Values estimated by a neural network for materials that may not exist (not calculations).

We ran ML-r²SCAN on La5RuAl4 in P4/mmm and found that its ρ × λ (best axis) is 23.5 ×10⁻¹⁶ Ω m².
When Sc3Rh2Ge3 in Cmcm, no. 63 is calculated with ML-r²SCAN, the ρ × λ (best axis) is 17.0 ×10⁻¹⁶ Ω m².